Surrogate-model predictions

{"formula": "zinc-blende SiC", "case": "complex of nitrogen on the carbon site and substitutional sulfur on the carbon sublattice", "xc": "estimated HSE06", "binding energy (attraction positive) for N_C(+1) + S_C(+2) → N_C–S_C(+3) [eV]": -0.94}
{"formula": "monoclinic HfO2", "case": "S occupying one O site paired with Cr at an interstitial site at nearest-neighbour distance", "xc": "ML-estimated HSE06", "binding energy of the 0 complex [eV]": 0.62}
{"formula": "Al2O3", "sg": "R-3c", "case": "interstitial N atom [+1], corundum", "xc": "surrogate r2SCAN", "hopping barrier for long-range diffusion [eV]": 2.58}
{"formula": "wurtzite GaN", "case": "complex of La in place of one Ga atom and the Ga vacancy", "xc": "surrogate HSE06", "reaction energy gain for La_Ga(0) + v_Ga(-1) → La_Ga–v_Ga(-1) [eV]": 1.12}